Values estimated by a neural network for possibly hypothetical materials (not simulated directly).

Crystal, Symmetry, Functional, Heat of formation [eV/atom]
Ti5Np2Zr2Sb5, No. 191, ML-r2SCAN, -0.65